These calculated values have been blurred a little, so none is exact

crystal; symmetry; case; functional; (1+/0) charge transition level above the VBM [eV]
2H-MoS2; P63/mmc; O–Re complex (O_S–Re_Mo); approximate HSE; 0.46